Surrogate-model predictions

ferroelectric orthorhombic HfO₂, cobalt–selenium defect pair (Coᵢ–Se_O); estimated HSE06; association energy for Se_O⁺ + Coᵢ²⁺ → (Se_O-Coᵢ)³⁺ (energy cost of separating the pair) 0.49 eV
α-Al₂O₃ (space group R3̄c), phosphorus–gallium defect pair (P_Al–Ga_Al); ML-HSE06; association energy for Ga_Al⁰ + P_Al²⁻ → (Ga_Al-P_Al)²⁻ (energy cost of separating the pair) 0.2 eV
Cu2O (space group Pn-3m), N on O's site next to Re on Cu's site; estimated HSE06; association energy for N_O⁻ + Re_Cu²⁺ → (N_O-Re_Cu)⁺ (energy cost of separating the pair) 1.79 eV
hexagonal GaN, phosphorus–manganese defect pair (P_N–Mn_Ga); ML-estimated HSE06; association energy for EF at the CBM (energy cost of separating the pair) 0.12 eV
zinc-blende GaSb, diffusion of interstitial silicon, q = 0; surrogate r2SCAN; migration barrier 0.67 eV
rutile GeO₂, diffusion of interstitial beryllium, q = +2; estimated r2SCAN; migration barrier 0.66 eV
beta-Ga₂O₃, molybdenum–chlorine defect pair (Mo_Ga–Cl_O); estimated HSE06; association energy for neutral defects (energy cost of separating the pair) 0.02 eV
C (space group Fd3̄m), nitrogen–fluorine defect pair (Nᵢ–F_C); estimated HSE06 (remark: shallow levels aren't counted); double donor level (+/2+) above Ev 0.59 eV